Rough figures, taken from calculations and perturbed at random

When B_Mg–Ga_Mg in rock-salt MgO is calculated with approximate DFT-HSE06, the association energy (Fermi energy at the valence band edge, energy cost of separating the pair) is 0.09 eV.
When C_B–C_B in h-BN (#194) is calculated with approximate DFT-HSE06, the association energy ((C_B-C_B)²⁺ formed from C_B⁺ + C_B⁺, energy cost of separating the pair) is -1.35 eV.
We ran approximate DFT-HSE06 on Al_Si–As_Si in 4H-SiC and found that its association energy (Fermi energy at mid-gap, energy cost of separating the pair) is 0.48 eV.
When S_O–O_i in alpha-quartz SiO2 is calculated with approximate DFT-HSE06 (remark: S_O–O_i(+2) has rearranged away from the named sites; the host may rearrange around S_O–O_i(+2)), the association energy ((S_O-O_i)²⁺ formed from S_O⁺ + O_i⁺, energy cost of separating the pair) is 3.77 eV.